# Estimates from a network trained on simulations for real and hypothetical materials (not first-principles results)

ML-r2SCAN meta-GGA predicts that La(CO2)F in Cmcm has a static dielectric constant κ of 12.
ML-r²SCAN and r²SCAN+rVV10 gives tetragonal silver copper niobium selenide (AgCu2NbSe4) in No. 111 a static dielectric constant κ of 7.
ML-HSE06 hybrid DFT gives orthorhombic BaMn2O4(O2)2 in No. 70 a static dielectric constant κ of 11.
ML-r2SCAN meta-GGA gives orthorhombic Na4Ag2AsP in No. 38 a static dielectric constant κ of 15.
ML-PBEsol+U gives rhombohedral copper tin fluoride (CuSnF6) in No. 148 a static dielectric constant κ of 5.9.
ML-r2SCAN meta-GGA predicts that cubic KCdF3 (potassium cadmium fluoride) in No. 221 has a static dielectric constant κ of 12.
ML-r²SCAN and r²SCAN+rVV10 predicts that tetragonal Ga4SiSb2Te in No. 121 has a static dielectric constant κ of 15.
ML-r2SCAN meta-GGA gives Hg2GeSiP4 in I-4 a static dielectric constant κ of 17.
ML-r²SCANh predicts that tetragonal CdGa2Te4 (cadmium gallium telluride) in No. 82 has a static dielectric constant κ of 11.
ML-r²SCAN and r²SCAN+rVV10 predicts that trigonal AmOF in No. 156 has a static dielectric constant κ of 14.
ML-r²SCAN+U and HSE06 gives trigonal InCrTeO6 in No. 163 a static dielectric constant κ of 11.
ML-r²SCAN and r²SCAN+rVV10 gives Cs2KYCl6 in Fm-3m a static dielectric constant κ of 7.